# Neural-network predictions for possibly hypothetical materials (not first-principles results)

[ML-DFT-r2SCAN] ScBi2As2PO12 (C2/m): effective mass of holes = 1.82 m₀